{"compound": "Co₂Ga₉Cu", "space_group": "P4/mmm", "method": "ML-r2SCAN", "C33 [GPa]": 163}